Values estimated by a neural network for real and hypothetical materials (not calculations):

When SnO2-SiO2-WO3 glass (35 mol% SiO2 and 26 mol% WO3, balance SnO2) is calculated with ML-r²SCAN with HSE06's shift (remark: a learned potential made the glass; this method failed a lab check), the predicted band gap energy by the Tauc method is 4.1 eV.

We ran ML-r²SCAN+rVV10 with HSE06 band edges on Fm-3m LaN(100) on I-43m Ca4Al6O13(100), fit 2 and found that its barrier height for holes going from LaN to Ca4Al6O13 is 3.5 eV.

When a ScIr2/InP (110) Schottky contact is calculated with ML-r²SCAN with HSE06 band edges (remark: this method failed a lab check), the Schottky barrier height for electrons is 0.2 eV.

We ran ML-r²SCAN+rVV10 on an Os (0001)/β-NaFeO2-structured LiGaO2 (010) stack (remark: this method failed a lab check) and found that its interface separation energy is 1.7 J m-2.

We ran ML-DFT (r2SCAN) on a (011)-oriented surface of AcIr2Si2 (P21/c) and found that its surface energy σ is 1.4 J m-2.

When Mn6Cd6Sn12BiP23 (P1) is calculated with ML-DFT (r2SCAN), the high-frequency dielectric constant ε_∞ (r2SCAN) is 14.

When BaSnO3 (100) [Pm-3m] covered by Ti3B4 (001) [Immm], coincidence cell 4 is calculated with ML-r²SCAN+rVV10 (remark: this method failed a lab check), the work of separation per unit area is 3.5 J m-2.

When K3Pb2PaO6 (P-3m1) is calculated with ML-DFT (r2SCAN), the effective hole mass is 2.1 m0.

We ran ML-DFT (r2SCAN) on the (11-1) surface of Zn2In2Ga4CuF24 (C2/m) (from the bulk band edges) and found that its IP is 8.8 eV.

When Y0.55Zr0.45OxNy glass (N/(N+O) = 0.05) is calculated with ML-r²SCAN+rVV10 (remark: a learned potential made the glass), the elastic modulus is 124 GPa.

When ordered GaSb0.75As0.25 (P-43m) (temperature: 300) is calculated with ML-DFT (r2SCAN), the direction-averaged phonon thermal conductivity of the isotopically pure crystal at room temperature from the Boltzmann transport equation with r2SCAN is 26 W/m-K.

When the CdS0.6875Se0.0625Te0.25/GaSb interface, (001) orientation, at the in-plane lattice constant of InAs is calculated with ML-HSE06 + SOC (remark: this method failed a lab check), the barrier height for holes going from CdS0.6875Se0.0625Te0.25 to GaSb is -1.3 eV.